LuTaO₄ (lutetium tantalum oxide) (P2/c), Ti(O) by an ML model of the study of a defect (r2SCAN, against HSE06's band edges) (remark: further charges may be stable) → E_f(defect) at EF = (EV + EC)/2 for the most favorable chemical potentials 2.32 eV
amorphous La88Zr12 oxide by ML-r2SCAN (remark: a learned potential made the glass) → static dielectric constant ε0 26.7